B2P2O7F2 (P-3) / ML-r²SCAN (remark: without LO-TO splitting) / highest-frequency Γ mode without LO–TO splitting: 1285 1/cm
Ca4BiSbO (Cmcm) / ML-r2SCAN+rVV10 (remark: without LO-TO splitting) / highest-frequency Γ mode without LO–TO splitting: 386 1/cm